## bilayer of Mg2Tl2Se5
ML-r2SCAN+rVV10 results
remark: this method failed a lab check
energy per unit area required to separate the layers: 0.28 J/m²

## AlxGa1−xAs (x = 0.625)/InxGa1−xAs (x = 0.4375) heterojunction on GaAs(001)
ML-HSE06+SOC results
remark: this method failed a lab check
barrier height for electrons going from Al0.625Ga0.375As to In0.4375Ga0.5625As: -0.7 eV

## K2ZnH3 in C2/c
ML-r²SCAN results
effective mass of electrons: 0.8 m_0

## amorphous Al0.7Ga0.3O1.5 on AlGaAs2
ML-r2SCAN with hybrid band edges results
remark: a learned potential made the glass; this method failed a lab check
conduction band offset (CBO, Al0.7Ga0.3O1.5 relative to AlGaAs2): 0.5 eV